crystal & theory & remark & electron barrier from the first layer into the second [eV] \\
\hline
β-Al1.5In0.25Ga0.25O3/β-Al1.25Ga0.75O3 on β-Ga2O3(001) & an ML model of a dielectric-dependent hybrid + SOC & this method failed a lab check & 0.22 \\
barium zirconate/Ba$_{0.5}$Sr$_{0.5}$Sn$_{0.75}$Ge$_{0.25}$O$_3$ heterojunction on a (001) BiLuO$_3$ substrate & an ML model of a dielectric-dependent hybrid + SOC & this method failed a lab check & -2.47 \\
NaTa$_{0.25}$Sb$_{0.75}$O$_3$/Ba$_{0.5}$Sr$_{0.5}$TiO$_3$ heterojunction on a (001) Ba$_{0.5}$Sr$_{0.5}$TiO$_3$ substrate & an ML model of a dielectric-dependent hybrid + SOC & this method failed a lab check & 0.25 \\
β-(Al$_{0.75}$In$_{0.25}$)$_2$O$_3$/β-(Al$_{0.625}$Ga$_{0.375}$)$_2$O$_3$ heterojunction on a (001) β-In$_{0.25}$Ga$_{1.75}$O$_3$ substrate & an ML model of a dielectric-dependent hybrid + SOC & this method failed a lab check & 0.18 \\
β-(Al$_{0.375}$Ga$_{0.625}$)$_2$O$_3$/β-(Al$_{0.75}$In$_{0.25}$)$_2$O$_3$ heterojunction on a (001) β-Ga$_2$O$_3$ substrate & an ML model of a dielectric-dependent hybrid + SOC & this method failed a lab check & 0.18 \\
La$_{0.5}$Bi$_{0.5}$LuO$_3$/lead zirconate heterojunction on a (001) Ba$_{0.5}$Pb$_{0.5}$SnO$_3$ substrate & an ML model of a dielectric-dependent hybrid + SOC & this method failed a lab check & -0.53 \\
LaScO3/K0.5Na0.5Ta0.25Nb0.75O3 on SrTiO3(001) & an ML model of a dielectric-dependent hybrid + SOC & this method failed a lab check & -3.15 \\
strontium stannate/LaAl$_{0.25}$Sc$_{0.75}$O$_3$ heterojunction on a (001) KTaO$_3$ substrate & an ML model of a dielectric-dependent hybrid + SOC & this method failed a lab check & 2.51 \\
β-Al$_{0.5}$In$_{0.5}$GaO$_3$/β-AlGaO$_3$ heterojunction on a (−201) β-Ga$_2$O$_3$ substrate & an ML model of a dielectric-dependent hybrid + SOC & this method failed a lab check & 0.73 \\
Ba$_{0.5}$Ca$_{0.5}$Zr$_{0.5}$Hf$_{0.5}$O$_3$/KTa$_{0.25}$Nb$_{0.75}$O$_3$ heterojunction on a (001) BaTiO$_3$ substrate & an ML model of a dielectric-dependent hybrid + SOC & this method failed a lab check & -2.43 \\
strontium stannate/potassium tantalate heterojunction on a (001) K$_{0.5}$Ag$_{0.5}$TaO$_3$ substrate & an ML model of a dielectric-dependent hybrid + SOC & this method failed a lab check & -0.34 \\
Sr$_{0.5}$Pb$_{0.5}$Hf$_{0.5}$Ti$_{0.5}$O$_3$/PbHf$_{0.5}$Ti$_{0.5}$O$_3$ heterojunction on a (001) SrHfO$_3$ substrate & an ML model of a dielectric-dependent hybrid + SOC & this method failed a lab check & -0.17 \\
β-(Al$_{0.625}$Ga$_{0.375}$)$_2$O$_3$/β-Ga$_2$O$_3$ heterojunction on a (−201) β-Al$_{0.75}$Ga$_{1.25}$O$_3$ substrate & an ML model of a dielectric-dependent hybrid + SOC & this method failed a lab check & -1.08 \\
potassium niobate/Ba$_{0.5}$Pb$_{0.5}$SnO$_3$ heterojunction on a (001) SrSnO$_3$ substrate & an ML model of a dielectric-dependent hybrid + SOC & this method failed a lab check & 0.20 \\
PbSn0.5Ti0.5O3/YIn0.75Lu0.25O3 on PbHf0.5Ge0.5O3(001) & an ML model of a dielectric-dependent hybrid + SOC & this method failed a lab check & 1.45 \\
β-Al$_{1.5}$In$_{0.25}$Ga$_{0.25}$O$_3$/β-Al$_{0.25}$In$_{0.25}$Ga$_{1.5}$O$_3$ heterojunction on a (−201) β-Ga$_2$O$_3$ substrate & an ML model of a dielectric-dependent hybrid + SOC & this method failed a lab check & -0.88 \\
strontium germanate/Na$_{0.5}$Ag$_{0.5}$TaO$_3$ heterojunction on a (001) SrTiO$_3$ substrate & an ML model of a dielectric-dependent hybrid + SOC & this method failed a lab check & 1.61 \\
nickel titanate/BaSn$_{0.25}$Ti$_{0.75}$O$_3$ heterojunction on a (001) Ba$_{0.5}$Sr$_{0.5}$Hf$_{0.25}$Sn$_{0.75}$O$_3$ substrate & an ML model of a dielectric-dependent hybrid + SOC & this method failed a lab check & -0.30 \\
KTa$_{0.5}$Nb$_{0.5}$O$_3$/SrTi$_{0.75}$Ge$_{0.25}$O$_3$ heterojunction on a (001) NdScO$_3$ substrate & an ML model of a dielectric-dependent hybrid + SOC & this method failed a lab check & 0.43 \\
bismuth scandate/BaHf$_{0.75}$Ti$_{0.25}$O$_3$ heterojunction on a (001) K$_{0.5}$Na$_{0.5}$TaO$_3$ substrate & an ML model of a dielectric-dependent hybrid + SOC & this method failed a lab check & -0.15 \\
β-AlIn0.25Ga0.75O3/β-Al1.5Ga0.5O3 on β-Ga2O3(−201) & an ML model of a dielectric-dependent hybrid + SOC & this method failed a lab check & 0.55 \\
β-Ga2O3/β-Al1.25Ga0.75O3 on β-Al1.5Ga0.5O3(001) & an ML model of a dielectric-dependent hybrid + SOC & this method failed a lab check & 1.25 \\
CaZr0.5Ge0.5O3/PbZr0.25Ge0.75O3 on GdScO3(001) & an ML model of a dielectric-dependent hybrid + SOC & this method failed a lab check & -2.07 \\
Ca$_{0.5}$Pb$_{0.5}$HfO$_3$/lanthanum scandate heterojunction on a (001) KTaO$_3$ substrate & an ML model of a dielectric-dependent hybrid + SOC & this method failed a lab check & 0.82 \\
lead metastannate/lanthanum scandate heterojunction on a (001) LaScO$_3$ substrate & an ML model of a dielectric-dependent hybrid + SOC & this method failed a lab check & 2.57 \\
β-Al$_{0.25}$In$_{0.5}$Ga$_{1.25}$O$_3$/β-Al$_{0.75}$In$_{0.25}$GaO$_3$ heterojunction on a (−201) β-Al$_{1.25}$In$_{0.5}$Ga$_{0.25}$O$_3$ substrate & an ML model of a dielectric-dependent hybrid + SOC & this method failed a lab check & 0.50 \\
barium titanate/Na$_{0.5}$Ag$_{0.5}$NbO$_3$ heterojunction on a (001) PbSnO$_3$ substrate & an ML model of a dielectric-dependent hybrid + SOC & this method failed a lab check & -0.25 \\
β-Al$_{0.25}$In$_{0.5}$Ga$_{1.25}$O$_3$/β-Ga$_2$O$_3$ heterojunction on a (001) β-Al$_{0.75}$In$_{0.5}$Ga$_{0.75}$O$_3$ substrate & an ML model of a dielectric-dependent hybrid + SOC & this method failed a lab check & 0.09 \\
Sr$_{0.5}$Ca$_{0.5}$SnO$_3$/silver niobate heterojunction on a (001) Sr$_{0.5}$Ca$_{0.5}$HfO$_3$ substrate & an ML model of a dielectric-dependent hybrid + SOC & this method failed a lab check & -0.81 \\
β-(Al$_{0.25}$Ga$_{0.75}$)$_2$O$_3$/β-Al$_{0.75}$In$_{0.25}$GaO$_3$ heterojunction on a (001) β-AlGaO$_3$ substrate & an ML model of a dielectric-dependent hybrid + SOC & this method failed a lab check & -0.01 \\
Ba0.5Pb0.5TiO3/BiAl0.25Sc0.75O3 on BiAl0.25Sc0.75O3(001) & an ML model of a dielectric-dependent hybrid + SOC & this method failed a lab check & 0.93 \\
β-Al$_{0.75}$In$_{0.25}$GaO$_3$/β-AlGaO$_3$ heterojunction on a (−201) β-Al$_{0.75}$In$_{0.5}$Ga$_{0.75}$O$_3$ substrate & an ML model of a dielectric-dependent hybrid + SOC & this method failed a lab check & 0.23 \\